Calculated results with some random noise added

At the approximate DFT (r2SCAN) level, diffusion of interstitial H in 3C-SiC (+1 charge state) shows an E$_{mig}$ for 3D diffusion of 0.14 eV. At the approximate hybrid DFT (HSE06) level, diffusion of interstitial Hf in zinc blende ZnTe (+1 charge state, unpaired electrons: 3) (remark: The search reached its limit of time before it had tried every likely hop, so a lower path is likelier than usual; If the spin changes on the way, to 1 unpaired electrons, the barrier in r2SCAN could be as low as 0.99 eV) shows an E$_{mig}$ for 3D diffusion of 1.6 eV. At the approximate hybrid DFT (HSE06) level, diffusion of interstitial In in diamond-cubic Ge (+1 charge state) shows an E$_{mig}$ for 3D diffusion of 1.26 eV. According to approximate DFT (r2SCAN), diffusion of interstitial Ga in α-quartz GeO$_{2}$ (+3 charge state) has a migration energy along [0 0 1] of 0.54 eV. According to approximate DFT (r2SCAN), diffusion of interstitial Na in bixbyite In$_{2}$O$_{3}$ (+1 charge state) has an E$_{mig}$ for 3D diffusion of 1.07 eV. According to approximate DFT (r2SCAN), Re migration by the vacancy mechanism in TiC (Fm-3m) (rock-salt, on Ti's site, paired with a vacancy of Ti) (remark: The search reached its limit of time before it had tried every likely hop, so a lower path is likelier than usual; The C atoms round a vacancy of Ti can bond to each other in many ways, of which a search meets only some) has an E$_{mig}$ for 3D diffusion of 4.34 eV. At the approximate DFT (r2SCAN) level, vacancy-mediated Mg diffusion on the Al sublattice in wurtzite AlN (-4 charge state) (remark: The guest and the vacancy have formal charges of one sign, so they may repel, and be kept together only by the definition) shows an energy barrier for migration within the (0 0 1) plane of 2.25 eV. At the approximate DFT (r2SCAN) level, vacancy-mediated Re diffusion on the Mo sublattice in bcc Mo shows an E$_{mig}$ for 3D diffusion of 1.45 eV.